# A fitted model's guesses

1. monoclinic P2NRbF4 (space group P21/c): ML-r2SCAN+rVV10 electron effective mass 2.60 m_e
2. cubic Cs2KEuBr6 (space group Fm-3m): ML-r2SCAN+U+rVV10 electron effective mass 8.2 m_e